Approximate values from a learned model for materials that may not exist (not first-principles results):

Q: What does ML-HSE give for Cd2AgTlAs2S6 in I-42m, No. 121?
A: The estimated energy gap is 2.4 eV.

Task: estimate the ML-r²SCAN+rVV10 result for C8H12CuN18O6 in P-1.
Answer: hole effective mass 17 m0